Estimates from a network trained on simulations for possibly hypothetical materials (not simulated directly)

Mg2Au9Sc in Pmmm by ML-r2SCAN meta-GGA => lowest unscreened intraband plasma energy over electric-field directions 5.4 eV
La9Cu3Ag6IrRh2 in P-4m2, #115 by ML-r2SCAN meta-GGA => lowest unscreened intraband plasma energy over electric-field directions 2.2 eV
MgZr3Ru2 in P4/mmm, #123 by ML-r2SCAN meta-GGA => lowest unscreened intraband plasma energy over electric-field directions 2.2 eV
Ba2Pt3AgIn4 in R3m by ML-r2SCAN meta-GGA => lowest unscreened intraband plasma energy over electric-field directions 2.9 eV
Zr5In2Al in I4/mmm by ML-r2SCAN meta-GGA => lowest unscreened intraband plasma energy over electric-field directions 3.0 eV
ZnAl in Pnma by ML-r2SCAN meta-GGA => lowest unscreened intraband plasma energy over electric-field directions 8.9 eV
TaMn6V6Ge2Rh3 in Imma, #74 by ML-r2SCAN meta-GGA => lowest unscreened intraband plasma energy over electric-field directions 2.1 eV
Cu2Ir2Zn in Immm, #71 by ML-r2SCAN meta-GGA => lowest unscreened intraband plasma energy over electric-field directions 3.2 eV
La2Cu2Ga3 in C2/m by ML-r2SCAN meta-GGA => lowest unscreened intraband plasma energy over electric-field directions 3.2 eV
Hf4Ru5Ga in P4/mmm by ML-r2SCAN meta-GGA => lowest unscreened intraband plasma energy over electric-field directions 3.2 eV
Ta7BiP in C2/m, #12 by ML-r2SCAN+rVV10 => lowest unscreened intraband plasma energy over electric-field directions 2.4 eV
BaSbAs in C2/m, #12 by ML-r2SCAN+rVV10 => lowest unscreened intraband plasma energy over electric-field directions 1.2 eV